Estimated by a model fitted to DFT

Q: What does ML-estimated r²SCAN+rVV10 give for tetragonal WO3(001) covered by hexagonal Tb(10-10) (remark: this method failed a lab check: work of separation)?
A: The ideal work of separation is 4.06 J m⁻².

Task: estimate the ML-estimated r²SCAN+rVV10 result for Fd-3m ZrW2(100) on I41/amd TiO2(112) (remark: this method failed a lab check: work of separation).
Answer: ideal work of separation 2.94 J m⁻²

Q: What does ML-estimated r²SCAN+rVV10 give for tetragonal Ba2SnO4(001) covered by orthorhombic CuTe(001) (remark: this method failed a lab check: work of separation)?
A: The ideal work of separation is 0.36 J m⁻².

Q: What does ML-estimated r²SCAN+rVV10 give for hexagonal CrSi2(10-10) covered by tetragonal InGaSb2(100) [zincblende (110)]?
A: The ideal work of separation is 1.93 J m⁻².

Q: What does ML-estimated r²SCAN+rVV10 give for antiperovskite Ti3InN(111) covered by L21 Co2MnGe(110)?
A: The ideal work of separation is 4.06 J m⁻².

Q: What does ML-estimated r²SCAN+rVV10 give for cubic Mo3Ge(100) covered by CsCl-type YbIn(110)?
A: The ideal work of separation is 2.67 J m⁻².

Task: estimate the ML-estimated r²SCAN+rVV10 result for orthorhombic Sc2Se3(001) covered by tetragonal SnO(001).
Answer: ideal work of separation 0.43 J m⁻²

Q: What does ML-estimated r²SCAN+rVV10 give for Pnma BaI2(001) on I-42d CuGaSe2(101)?
A: The ideal work of separation is 0.29 J m⁻².

Q: What does ML-estimated r²SCAN+rVV10 give for hexagonal SrAgP(10-10) covered by trigonal CaCd2As2(10-11)?
A: The ideal work of separation is 0.82 J m⁻².

Task: estimate the ML-estimated r²SCAN+rVV10 result for monoclinic ZrTe3(10-1) covered by tetragonal Sn(110).
Answer: ideal work of separation 0.67 J m⁻²

Q: What does ML-estimated r²SCAN+rVV10 give for the SrVO3(110)–Cu(111) interface (remark: this method has passed no lab check, and failed one on pairs that react)?
A: The ideal work of separation is 1.09 J m⁻².

Task: estimate the ML-estimated r²SCAN+rVV10 result for tetragonal WSi2(101) covered by hexagonal C(0001).
Answer: ideal work of separation 0.38 J m⁻²